Estimated by a model fitted to DFT

α-Al2O3 [R-3c], Zr on Al's site next to interstitial Co | ML-hybrid DFT (HSE06) | binding energy for p-type limit, E_F = E_v (energy released on pairing): -1.14 eV
periclase (magnesium oxide), defect pair of an As substitutional on Mg and N at an interstitial site | ML-hybrid DFT (HSE06) (remark: shallow levels aren't counted) | charge-state transition level (2-/-) referenced to the VBM: 5.53 eV